Approximate values from a learned model

Calculations on a single Pt ↔ Ga site swap in Pt2Ga (space group No. 139) (charge: 0) with ML-DFT (r2SCAN) yield a close anti-site pair energy of 1.93 eV. With ML-DFT (r2SCAN), we obtain for Ni and Si on each other's sites in LaNi2Si2 (space group I4/mmm) (charge: 0) a close anti-site pair energy of 1.57 eV. With ML-DFT (r2SCAN), we obtain for a single F ↔ Sr site swap in Sr2Ta3O4F11 (space group No. 1) (charge: 0) a close anti-site pair energy of 4.56 eV. With ML-DFT (r2SCAN), we obtain for a single Sn ↔ Zn site swap in Ba2AgZn4Sn3 (space group No. 115) (charge: 0) a close anti-site pair energy of 0.14 eV. Calculations on a single In ↔ Mg site swap in AgMg2InS4 (space group No. 121) (charge: 0) with ML-r2SCAN+rVV10 yield a close anti-site pair energy of 0.31 eV. With ML-DFT (r2SCAN), we obtain for a single Cs ↔ Rb site swap in Cs2RbAg3Bi2 (space group No. 166) (charge: 0) a close anti-site pair energy of 0.13 eV. Calculations on Ru and Ge on each other's sites in GeRuO3 (space group Pnma) (charge: 0) with ML-DFT (r2SCAN) yield a close anti-site pair energy of 1.58 eV. Calculations on As and Si on each other's sites in Si5O(AsO4)6 (space group P-31c) (charge: 0) with ML-DFT (r2SCAN) yield a close anti-site pair energy of 1.36 eV. With ML-DFT (r2SCAN), we obtain for a single Ir ↔ Sc site swap in ScSnIr2Os2 (space group No. 4) (charge: 0) a close anti-site pair energy of 1.71 eV. Calculations on a single Al ↔ Fe site swap in Fe3AlC4 (space group No. 221) (charge: 0) with ML-DFT (r2SCAN) yield a close anti-site pair energy of 0.27 eV. With ML-r2SCAN+U, we obtain for Fe and Sr on each other's sites in Sr2FeO3F (space group P4/nmm) (charge: 0) a close anti-site pair energy of 4.37 eV. With ML-r2SCAN+rVV10, we obtain for a single Te ↔ Ti site swap in TiTe5 (space group No. 63) (charge: 0) a close anti-site pair energy of 2.37 eV. Calculations on Pt and Mn on each other's sites in Pt3Mn7 (space group Im-3m) (charge: 0) with ML-DFT (r2SCAN) yield a close anti-site pair energy of 0.75 eV. Calculations on a single Ir ↔ Ru site swap in Ru3IrO8 (space group No. 71) (charge: 0) with ML-DFT (r2SCAN) yield a close anti-site pair energy of -0.02 eV. Calculations on Ag and Mn on each other's sites in AgMn2PSe4 (space group I-42m) (charge: 0) with ML-DFT (r2SCAN) yield a close anti-site pair energy of 0.23 eV. With ML-DFT (r2SCAN), we obtain for a single Pt ↔ Au site swap in PtAu2In4 (space group No. 2) (charge: 0) a close anti-site pair energy of 0.24 eV. With ML-DFT (r2SCAN), we obtain for a single Al ↔ Zn site swap in Ag5ZnAl2 (space group No. 55) (charge: 0) a close anti-site pair energy of -0.06 eV. Calculations on a single C ↔ Re site swap in WReC2 (space group No. 166) (charge: 0) with ML-DFT (r2SCAN) yield a close anti-site pair energy of 9.75 eV. With ML-DFT (r2SCAN), we obtain for a single B ↔ Zr site swap in ZrNb3B4 (space group No. 25) (charge: 0) a close anti-site pair energy of 8.42 eV. Calculations on a single K ↔ Al site swap in KAlO2 (space group No. 166) (charge: 0) with ML-DFT (r2SCAN) yield a close anti-site pair energy of 6.20 eV. With ML-DFT (r2SCAN), we obtain for a single Al ↔ Pd site swap in Al3Pd (space group No. 59) (charge: 0) a close anti-site pair energy of 1.18 eV. Calculations on a single Au ↔ P site swap in RuAu3P3 (space group No. 2) (charge: 0) with ML-r2SCAN+rVV10 yield a close anti-site pair energy of 1.99 eV. Calculations on a single Ag ↔ Cr site swap in Ba2AgCr3Al4 (space group No. 115) (charge: 0) with ML-DFT (r2SCAN) yield a close anti-site pair energy of -0.08 eV. Calculations on a single Sn ↔ Pd site swap in SrPd2Sn2 (space group No. 129) (charge: 0) with ML-DFT (r2SCAN) yield a close anti-site pair energy of 1.13 eV.